ML estimates for possibly hypothetical materials (not calculations).

| compound | symmetry | theory | remark | ω_max(Γ) [cm^-1] |
|---|---|---|---|---|
| Sr2TeF2 | I4/mmm | ML-DFT-r2SCAN | without LO-TO splitting | 283 |
| La2Mo2O27Y12 | Fddd, no. 70 | ML-DFT-r2SCAN | without LO-TO splitting | 747 |
| P2Te3 | P21/c | ML-r²SCAN+rVV10 | without LO-TO splitting | 357 |
| BaCs2F4 | I4/mmm, no. 139 | ML-DFT-r2SCAN | without LO-TO splitting | 311 |
| Bi5Ce6O30Y9 | P-6m2, no. 187 | ML-r²SCAN0 | without LO-TO splitting | 686 |
| Fe5B3 | I4/mcm | ML-DFT-r2SCAN | without LO-TO splitting | 711 |
| B2CaO6Pb2 | R-3, no. 148 | ML-DFT-HSE06 | without LO-TO splitting | 1266 |
| NiO6Pd2Rb2 | C2/m, no. 12 | ML-r²SCAN+U | without LO-TO splitting | 559 |
| Ba3Be4Sb3Se14Zn | Pmn2_1, no. 31 | ML-r²SCAN+rVV10 | without LO-TO splitting | 552 |
| Br6Cl4Cs20O5 | I4/mmm, no. 139 | ML-r²SCAN+rVV10 | without LO-TO splitting | 309 |
| Ca4V4O11 | Cmc21 | ML-r²SCAN+U | without LO-TO splitting | 767 |
| GeS2 | P2/c, no. 13 | ML-r²SCAN+rVV10 | without LO-TO splitting | 462 |
| AuBiSe | Cm, no. 8 | ML-r²SCAN+rVV10 | without LO-TO splitting | 167 |
| B2Gd3Ge4O17Pr | P2_1, no. 4 | ML-DFT-r2SCAN | without LO-TO splitting | 1129 |
| Se6Si5 | F-43m, no. 216 | ML-r²SCANh | without LO-TO splitting | 524 |
| CuSe2Ti | R3m, no. 160 | ML-DFT-r2SCAN | without LO-TO splitting | 287 |